Machine-learning estimates, not calculations

Ta3N5 (110) (Cmcm) on a SnWO4 (010) (Pnna) substrate
functional: ML-predicted r2SCAN+rVV10
interface separation energy: 0.5 J/m2

Ag (111) (Fm-3m) on a Mg (10-10) (P63/mmc) substrate
functional: ML-predicted r2SCAN+rVV10
interface separation energy: 1.8 J/m2